Surrogate-model predictions

- wurtzite GaN (space group P63mc), interstitial K next to interstitial Ni: estimated DFT-HSE06 pairing energy (K_i^{+1} + Ni_i^{+1} -> (K_i–Ni_i)^{+2}, positive if bound) -0.34 eV
- 4H-SiC (space group P63mc), Al on C's site next to Se on C's site: ML-estimated DFT-HSE06 pairing energy (Al_C^{+1} + Se_C^{+2} -> (Al_C–Se_C)^{+3}, positive if bound) -0.3 eV
- ZrO2 (space group P21/c), Pt migration by the interstitial mechanism, monoclinic, charge +4: surrogate DFT-HSE06 migration barrier 3.48 eV
- HfO2 (space group Pca21), defect pair of niobium at the hafnium position and phosphorus at the oxygen position (Nb_Hf–P_O): estimated DFT-HSE06 pairing energy (Nb_Hf^{+1} + P_O^{-1} -> (Nb_Hf–P_O)^{0}, positive if bound) 1.05 eV
- ZnO, defect pair of gallium at the zinc position and phosphorus at the zinc position (Ga_Zn–P_Zn): ML-estimated DFT-HSE06 pairing energy (Ga_Zn^{+1} + P_Zn^{+3} -> (Ga_Zn–P_Zn)^{+4}, positive if bound) -1.29 eV
- h-BN (space group P63/mmc), defect pair of silver at the boron position and carbon at the boron position (Ag_B–C_B): surrogate DFT-HSE06 pairing energy (Ag_B^{0} + C_B^{+1} -> (Ag_B–C_B)^{+1}, positive if bound) 1.05 eV
- InP, carbon diffusing interstitially, +4 charge state: estimated DFT-r2SCAN migration barrier 1.78 eV
- ordered Hf0.5Zr0.5O2 (space group Pc), defect pair of yttrium at the hafnium position and a hafnium vacancy (Y_Hf–V_Hf), alloy in an ordered configuration: surrogate DFT-HSE06 (remark: shallow levels aren't counted) (0/+1) defect level above the top of the valence band 0.74 eV